Approximate values from a learned model (not first-principles results):

ML-DFT (r2SCAN) run on trigonal intermetallic CaCu8Sn3 (#156) finished: shear modulus = 40 GPa
ML-DFT (r2SCAN) run on monoclinic Ga2MgSiP4 (#7) finished: electronic dielectric constant = 9
ML-r2SCAN with HSE06 band edges run on orthorhombic magnesium diselenite (#60), F replacing O (remark: further charges may be stable) finished: E(0/+) - E_VBM = 2.2 eV
ML-DFT (r2SCAN) run on orthorhombic HgBeO2 (mercury beryllium oxide) (#33) finished: mh = 2.0 m₀
ML-DD-RSH-CAM run on triclinic KV6Se8 (potassium vanadium selenide) (#1), F replacing Se (remark: further charges may be stable) finished: E(0/+) - E_VBM = 0.6 eV
ML-DFT (r2SCAN) run on Na2SrMg(PO4)2 (C2/c) finished: bulk modulus B0 = 91 GPa
ML-DFT (r2SCAN) run on monoclinic Ba2Mn2Ge2Al (#12) finished: predicted E_gap = 0.0 eV
ML-DFT (r2SCAN) run on La3Sn7/ZnS(110) Schottky contact finished: interfacial energy = -0.4 J m-2
ML-r2SCAN+U run on rhombohedral CeB2O4Cl (#155) (remark: without LO-TO splitting) finished: maximum zone-center phonon frequency (no LO-TO splitting) = 1395 cm⁻¹
ML-DFT (r2SCAN) run on Gd3RhO6 (R-3), (14-50) surface, from the bulk band edges finished: ionization energy = 4.2 eV
ML-HSE06 with spin–orbit coupling run on CdMgSe (Cd content 81.25%)/In0.0625Al0.5Ga0.4375Sb heterojunction grown on AlP0.625Sb0.375(001) (remark: this method failed a lab check) finished: conduction-band offset (In0.0625Al0.5Ga0.4375Sb minus Cd0.8125Mg0.1875Se) = 0.7 eV
ML-DFT (r2SCAN) run on amorphous (SiO2)0.561(La2O3)0.23(Al2O3)0.209 (remark: a learned potential made the glass) finished: formation energy per atom = -3.3 eV per atom
ML-r2SCAN with hybrid band edges run on film of Be2Ta2O7 on SiGe (remark: a learned potential made the glass; this method failed a lab check) finished: conduction-band offset (Be2Ta2O7 minus SiGe) = 1.4 eV
ML-DFT (r2SCAN) run on trigonal intermetallic VPt2Al3 (#164) finished: bulk modulus B0 = 170 GPa
ML-DFT (r2SCAN) run on orthorhombic RhZrF7 (rhodium zirconium fluoride) (#20) finished: predicted E_gap = 1.7 eV
ML-r2SCAN+rVV10 with HSE06 band edges run on triclinic Hg2Zn4Mg2Y2Se11 (#2), missing Zn atom, in the growth that favours it most (remark: further charges may be stable) finished: energy of defect formation with the Fermi level at the gap centre = 1.0 eV